Estimates, from a fitted model

Table. ML-estimated ΔH_f [eV/atom].
As1 Ca1 Na3 O7 Ru1 -2.01
I1 O1 Sb1 (P2$_{1}$/c, No. 14) -0.93
As1 Cs1 F12 Fe1 Hf1 -2.95
Ta3 Tl1 0.09
Rb2 Yb7 -0.02
K2 P2 S4 -0.79
H6 Ni1 O7 S1 -1.24
Br1 Li1 O3 (P2$_{1}$3, No. 198) -0.73
Fe3 Ge1 Ti2 -0.48
RbAl2Sb2H5O11 -1.93
Ge1 La1 Ni2 -0.59
Ni2 Si1 Sn1 -0.36
Bi1 O3 Tb1 -2.53
C2/m MgH4(FO)2 -1.98
CoBr3 -0.59
Ag1 Mo2 Nd1 S8 -0.86
BiSeCl -0.67
Si3 Ta1 -0.39
TlNi3 0.07
O5 S2 Y2 (Pna2$_{1}$, No. 33) -2.72
Fe1 Ni2 P1 -0.45
chlorine monoxide -0.15
PrYO3 -3.84
Zn4O -0.51
MgTaN2 -1.47
SrSbN4 -0.10
Nb2 O2 Os1 (I4/mmm, No. 139) -1.59
Ca7 Ru3 -0.05
CdPbF6 -2.18
KPd3Se6 -0.46
Na$_{0.92}$Ag$_{0.08}$BrO$_{3}$ -0.63
F6 K2 Ru1 -2.57